Approximate values from a learned model (not simulated directly):

When VBaCsS4 (No. 11) is calculated with ML-r²SCAN+rVV10, the atomic volume is 29.5 A^3/atom.
When NaCrCl6 (C2/m) is calculated with ML-r²SCAN+rVV10, the atomic volume is 24.1 A^3/atom.
We ran ML-r2SCAN on Hf3Si2As6O25 (No. 13) and found that its atomic volume is 14.0 A^3/atom.
When Rb2TaSF5 (P-6m2) is calculated with ML-r²SCAN+rVV10, the atomic volume is 20.1 A^3/atom.